Formula, Symmetry, System, Functional, Remark, Result
film of ZrGe2 on ZnO (0001), -, -, ML-r²SCAN with HSE06 band edges, this method failed a lab check, Schottky barrier height for electrons -0.9 eV
"glassy silicon aluminum oxynitride (Al/(Si+Al) = 0.03, N/(N+O) = 0.28)", -, -, ML-r²SCAN+rVV10, a learned potential made the glass, elastic modulus (E) 115 GPa
"β-(Al0.625Ga0.375)2O3/β-Al1.25In0.25Ga0.5O3 interface, coherently strained to (010)-oriented β-Al0.75Ga1.25O3", -, -, an ML model of a dielectric-dependent hybrid + SOC, this method failed a lab check, barrier height for electrons going from the first layer to the second layer -0.6 eV
glassy Zr0.67Al0.2Hf0.07Y0.06O1.87, -, -, ML-r²SCAN with HSE06's shift, a learned potential made the glass; this method failed a lab check, estimated Tauc band gap 5.2 eV
Sr3BiS, Pm-3m, (211) surface, ML-r²SCAN+rVV10, -, work function φ 2.6 eV
CdInPSe, No. 160, Nb substitutional on In, ML-r²SCAN+rVV10 with HSE06 band edges, further charges may be stable, (+1/0) thermodynamic transition level above the valence band edge 0.9 eV
ZnCd3C4N8, R-3m, "(10-14) surface, from the bulk band edges", ML-HSE, -, valence band maximum below the vacuum level 6.1 eV
Y6Zn3SnW2Se18(112) surface, No. 1, -, ML-r²SCAN, -, valence band maximum below the vacuum level 5.1 eV
monolayer BiOBr on PdBi2, -, -, ML-r²SCAN+rVV10 with HSE06 band edges, this method failed a lab check, Schottky barrier height for electrons -0.4 eV
CuGe/a-HfO2, -, -, ML-r²SCAN, a learned potential made the glass; this method failed a lab check, metal gate effective work function 4.2 eV
AgSiAs, No. 160, -, ML-r²SCAN, -, formation enthalpy 0.0 eV per atom
Hf2HgN3(001) surface, No. 115, -, an ML model of the study of adsorption in HSE06 (starting from r²SCAN's structures), -, energy of adsorption of H2O from the Heyd–Scuseria–Ernzerhof (HSE06) functional -0.5 eV
a-N0.6Lu0.4O1.5/GaN heterojunction, -, -, ML-r²SCAN with hybrid band edges, a learned potential made the glass; this method failed a lab check, barrier height for electrons going from the semiconductor to the insulator 1.8 eV
ZnMnTeO6, P321, -, ML-r²SCAN+U, -, electron effective mass m* 2.5 m₀
Hf4CN2, No. 12, "C_Hf–Hf_C double antisite, charge: 0", ML-r²SCAN, -, antisite pair formation energy (nearby sites) 11.9 eV
glassy La0.82Si0.18O1.59, -, -, ML-r²SCAN, a learned potential made the glass, dielectric constant κ (static) 23